Throughout this document, values are a machine-learned model's estimates of what the named functional would produce, not calculations or measurements. Some random noise has been added.

The table lists the surrogate r2SCAN solute segregation energy (energy with the dopant at its preferred interface site less that with it in the semiconductor) for an interstitial Ta atom at the alpha-FeSi2/Ge(001) interface (remark: an idealized interface) as about -4.5 eV.
If surrogate r2SCAN is used for one N atom in place of a host Si atom at the interface of V3Ir (relaxed from COD 1523683) on Si(001) (remark: an idealized interface), the resulting segregation energy (minimum dopant energy over interface sites minus its energy within the semiconductor) is -1.92 eV.
This section concerns a single Be atom replacing Si at the plane of contact between Lu5Si3 and Si(001) (remark: an idealized interface), whose best-site segregation energy (interface minus semiconductor interior) in surrogate r2SCAN is -1.71 eV.
Surrogate r2SCAN puts the interfacial segregation energy (energy at the preferred interface site, taking the semiconductor interior as zero) for Ru on Ge(111) with Al at an interstitial site at the interface (remark: an idealized interface) at -2.3 eV.
The surrogate r2SCAN value of the minimum segregation energy (interface minus semiconductor interior, at the most favourable site) for a substitutional Ge atom in the interfacial region of BaSi (relaxed from COD 2311051)/Si(001) (remark: an idealized interface) is -0.37 eV.
Note that the surrogate r2SCAN bulk-to-interface transfer energy (dopant energy at the best interface site minus that in the semiconductor) for a single Ru interstitial sitting between the NbGe2 (CrSi2 type) film and the Si(111) surface (remark: an idealized interface) is -2.21 eV.
Here the interfacial segregation energy (energy at the preferred interface site, taking the semiconductor interior as zero) for a substitutional Zn atom at the interface of amorphous SrO on SiGe(001) (remark: an idealized interface; a learned potential made the glass) is given by surrogate r2SCAN as -0.52 eV.
According to surrogate r2SCAN, the interface segregation energy (referenced to the dopant inside the semiconductor, negative if the best interface site attracts it) for an interface between CaGe and Ge(001) containing Ga on a host lattice site (remark: an idealized interface) equals -0.53 eV.
The surrogate r2SCAN data give the dopant segregation energy (best interface site relative to the semiconductor interior, negative if the interface is preferred) for a single Te atom replacing Si at the SiGe(110) face beneath a layer of Mg (hcp) (remark: an idealized interface) as -1.7 eV.
